Neither calculated nor measured, every value below is a machine-learned model's estimate of what the named method would find. Some random noise has been added.

The ML-estimated HSE06 interstitial trapping energy (energy before capture minus energy after, neutral charge states throughout) for the Ta interstitial added to a monovacancy with one Sb substituted in its first shell in germanium is 2.8 eV.
[ML-estimated HSE06] The neutral-pair binding energy for Mn at a site normally held by Al and the Ti-on-Al substitution in adjacent positions in the α-Al2O3 lattice is 1.77 eV.
What does ML-estimated r2SCAN give for the segregation energy (minimum dopant energy over interface sites minus its energy within the semiconductor) of substitutional Zn at an interface site in the Mo2C/SiGe(001) stack (remark: an idealized interface)? -1.5 eV.
This section concerns the 1NN complex of substitutional Br with one Hf atom in an interstitial position in germanium, whose association energy (energy released on pairing, with all species neutral) in ML-estimated HSE06 is about 2.6 eV.
For one Be atom in place of a host Ga atom directly beside a single Ta interstitial in GaP (remark: all defects neutral), we find the ML-estimated HSE06 binding energy to be 2.5 eV.
In ML-estimated r2SCAN, the interface segregation energy associated with the Ga_Ge substitutional defect at the buried interface of Mo3Si (A15)-covered Ge(001) (remark: an idealized interface) is about -0.8 eV.
The value we adopt for the ML-estimated HSE06 pair binding energy (neutral charge states, negative if unbound) of the V_O defect directly beside Sb substituting for O in fluorite CeO2 is about 1.9 eV.
